ML-DFT-r2SCAN predicts that Y$_{3}$AlSb$_{3}$NO$_{16}$ in P2$_{1}$ (temperature: 300) has an isotope-pure κ$_{ph}$ at T = 300 K, averaged over directions (BTE, r2SCAN) of 4.5 W/(m·K). ML-r2SCAN+rVV10 with HSE06 band edges gives Fm-3m Li2S(111) on F-43m GaP(110) a valence band step from GaP to Li$_{2}$S of -0.55 eV. ML-r2SCAN with HSE06 band edges gives AuCu on diamond(110) (remark: this method failed a lab check) a barrier height Φ$_{Bn}$ of 3.93 eV. ML-DFT-r2SCAN predicts that Ga10TaNb9O40 in C2 has a low-frequency dielectric constant of 29.4. ML-DFT-r2SCAN gives a Ba$_{3}$In$_{4}$(001) slab in Immm a specific surface energy of 0.28 J m-2. ML-DFT-r2SCAN predicts that a Rh$_{2}$(TeO$_{3}$)$_{3}$(100) slab in Pnma has an adsorption energy of CO calculated with the r²SCAN functional of -1.80 eV. ML-DFT-r2SCAN gives Pt$_{4}$ZnTl$_{3}$ in R$\bar{3}$ an estimated band gap E$_{g}$ of 0.00 eV. ML-DFT-r2SCAN gives amorphous Sn$_{0.72}$W$_{0.18}$Zn$_{0.1}$O$_{2.08}$ (remark: a learned potential made the glass) an ε(0) of 14.6. ML-r2SCAN+rVV10 gives a W$_{3}$Te$_{4}$Se$_{2}$(11$\bar{2}$0) slab in P3m1 a specific surface energy of 1.23 J m-2. ML-r2SCAN with HSE06 band edges gives a Zn-on-vanadium antisite in HZnVO$_{4}$ in Pnma (remark: further charges may be stable) a (0/-) CTL above the VBM of 2.11 eV. ML-DFT-r2SCAN predicts that LaPdGe in P4/nmm has a plasma frequency ω$_{p}$ of 3.59 eV. ML-DFT-r2SCAN gives a Gd$_{12}$YFe$_{3}$O$_{24}$(110) slab in Cmc2$_{1}$ an ionization potential of 4.64 eV.